Within ML-DD-r2SCANH with spin-orbit coupling, AlO(OH) in R3m is found to have an estimated band gap of 10.10 eV.